Estimated by a model fitted to DFT

With estimated r²SCAN+rVV10, we obtain for Zn(0001) deposited on Sc2Te3(001) (remark: this method failed a lab check: work of separation) a work of separation of 0.51 J/m^2.
With estimated r²SCAN+rVV10, we obtain for P63/mcm Y5Si3(0001) on P-62m CaAgP(10-10) (remark: this method failed a lab check: work of separation) a work of separation of 2.38 J/m^2.
Calculations on Li(110) on SrHfO3(001) (orthorhombic perovskite structure) with estimated r²SCAN+rVV10 (remark: this method failed a lab check: a work of adhesion's change between two substrates) yield a work of separation of 1.2 J/m^2.
With estimated r²SCAN+rVV10, we obtain for Ir(110) deposited on MgWO4(010) (remark: this method failed a lab check: work of separation) a work of separation of 1.02 J/m^2.